Estimates, from a fitted model

For each compound: ML-estimated mean atomic volume [Å³/atom]; ML-estimated formation enthalpy [eV/atom]
AgCs2NbO4 22.4, -2.04
Ba4NaGe3HS10 25.3, -1.43
CePdSi [I41md] 21.0, -0.96
LiZnBV2O11 13.38, -1.89
Ba3Sn4 37.1, -0.70
FeSiH24C6N6F6 8.33, -0.72
Ba4NbO8Rh [Cmmm] 15.82, -2.80
BrEu2In5O9 14.89, -2.25
CuPd4Y [P6/mmm] 16.55, -0.55
CFe3Tm 12.67, -0.27
AlN2NaZn 11.55, -0.78
MnSiZr 15.76, -0.73
thallium triiodide [R-3] 41.2, -0.34
Sr3W4O8 13.11, -2.26
Cs3Nb1.92V0.08S11 29.3, -1.00
K6NaSO14 16.30, -1.24
SrH5C6PO3 11.23, -0.75
Ca2InTb2 32.7, -0.37
Al0.9Ga0.1Si2 17.81, 0.01
Na3InSb1.5P0.5 27.9, -0.45
AuGe5N2H8I2 17.67, -0.17
O12Pd3SrV4 [Im-3] 10.31, -2.05
Li8H4O6Lu 9.00, -1.97
VNi2IO4 14.39, -1.57